Properties predicted by machine learning (not calculations)

| Formula | Symmetry | System | Theory | Remark | Result |
|---|---|---|---|---|---|
| rhombohedral Ni3C(01-12)/tetragonal Ba2CaWO6(112) | - | - | ML-r2SCAN+rVV10 with HSE06 band edges | this method failed a lab check | electron barrier height 0.8 eV |
| chromium germanium telluride (CrGeTe3) | Imm2, #44 | - | ML-r2SCAN+rVV10 | - | formation energy per atom -0.2 eV atom⁻¹ |
| Cd3ZnS4 | P-43m, #215 | As incorporated on the S sublattice | ML-r2SCAN with HSE06 band edges | further charges may be stable | (0/1-) defect level above the top of the valence band 1.1 eV |
| Ge49Ga7Te25Se19 glass | - | - | ML-r2SCAN+rVV10 | a learned potential made the glass | ρ 5.2 g cm⁻³ |
| rhombohedral PtCoO2(01-12)/BaZn2P2(0001) (P-3m1) | - | - | ML-r2SCAN+rVV10 with HSE06 band edges | this method failed a lab check | electron barrier height 0.6 eV |
| Ba2Y2S5 | P-1, #2 | (010) slab | ML-r2SCAN+rVV10 | - | surface energy per unit area 0.7 J m⁻² |
| W2OsN | P63/mmc, #194 | - | ML-r²SCAN | - | formation energy per atom -0.2 eV atom⁻¹ |
| Ru alloyed with Au (T = 600 K) | - | - | ML-r²SCAN | - | grain boundary segregation free energy -0.7 eV |
| 63.4SiO2–27.3MgO–5.5Ta2O5–3.8Y2O3 glass (mol%) | - | - | ML-r²SCAN | a learned potential made the glass | predicted Eg including tail states 4.2 eV |
| Pt4Au4Cd | I4/mmm, #139 | - | ML-r²SCAN | - | shear modulus of elasticity 41 GPa |
| In(101) on LiCl(001) (rock salt structure) | - | - | ML-r2SCAN+rVV10 | this method failed a lab check | interfacial work of separation 0.2 J m⁻² |
| 49.3Al2O3–50.7TiO2 glass (mol%) | - | - | ML-r²SCAN | a learned potential made the glass | low-frequency dielectric constant 14 |